Machine-learning estimates, not calculations

scandium monotelluride (10-11) on ruthenium (10-11) / ML-r2SCAN+rVV10 / work of separation 3.6 J/m²
trinickel silicide (110) on SrMg2N2 (10-11) / ML-r2SCAN+rVV10 (remark: this method failed a lab check: work of separation) / work of separation 2 J/m²
AlB2-type yttrium disilicide (11-20) on tetragonal lead titanate (100) / ML-r2SCAN+rVV10 (remark: this method failed a lab check: work of separation) / work of separation 1.5 J/m²
iridium (110) on silicon diselenide (100) / ML-r2SCAN+rVV10 (remark: this method failed a lab check: work of separation) / work of separation 1.9 J/m²
chromium tetraboride (001) on LiGa (110) / ML-r2SCAN+rVV10 / work of separation 2.3 J/m²
F-43m GaAs(111)B on Pnma BaCu2S2(101) / ML-r2SCAN+rVV10 / work of separation 1 J/m²
scandium fluoride (110) on cesium auride (110) / ML-r2SCAN+rVV10 / work of separation 0.5 J/m²
trinickel diselenide (01-12) on scandium(III) sulfide (001) / ML-r2SCAN+rVV10 (remark: this method failed a lab check: work of separation) / work of separation 0.4 J/m²
cobalt distannide (100) on gold (111) / ML-r2SCAN+rVV10 / work of separation 1.8 J/m²
Cu6Sn5 (001) on zinc aluminum selenide (100) / ML-r2SCAN+rVV10 (remark: this method failed a lab check: work of separation) / work of separation 0.5 J/m²
SRO (010) on HfSiS (001) / ML-r2SCAN+rVV10 / work of separation 0.7 J/m²
yttrium disilicate (110) on Ba2NF (01-12) / ML-r2SCAN+rVV10 / work of separation 0.7 J/m²
tetrapalladium sulfide (001) on vanadium aluminum carbide (0001) / ML-r2SCAN+rVV10 / work of separation 5 J/m²
magnesium fluoride (110) covered by aluminum (001) / ML-r2SCAN+rVV10 (remark: this method failed a lab check: a work of adhesion's change between two substrates) / work of separation 0.4 J/m²
ErMg (111) on sodium telluride (111) / ML-r2SCAN+rVV10 (remark: this method failed a lab check: work of separation) / work of separation 0.9 J/m²
I4/mcm Ta2Ni(110) on Pm-3m ScAl3(100) / ML-r2SCAN+rVV10 / work of separation 4 J/m²
Si-terminated titanium silicon carbide (0001) covered by magnesium (0001) / ML-r2SCAN+rVV10 (remark: this method has passed no lab check, and failed one on pairs that react) / work of separation 1.9 J/m²
molybdenum monocarbide (10-10) on protactinium (101) / ML-r2SCAN+rVV10 / work of separation 5.5 J/m²
Fm-3m Cu(110) on I4/m Ti5Te4(100) / ML-r2SCAN+rVV10 / work of separation 1 J/m²
tin dioxide (101) on copper(I) chloride (110) / ML-r2SCAN+rVV10 / work of separation 0.9 J/m²
hexagonal cobalt (0001) on lanthanum oxyselenide (0001) / ML-r2SCAN+rVV10 (remark: this method failed a lab check: work of separation) / work of separation 1.1 J/m²
P63/mmc Ti(10-10) on Fm-3m NiSi2(110) / ML-r2SCAN+rVV10 / work of separation 3.8 J/m²
calcium (100) on lanthanum phosphide (100) / ML-r2SCAN+rVV10 (remark: this method failed a lab check: work of separation) / work of separation 1.2 J/m²
titanium (0001) on indium arsenide (100) / ML-r2SCAN+rVV10 (remark: this method failed a lab check: work of separation) / work of separation 2.9 J/m²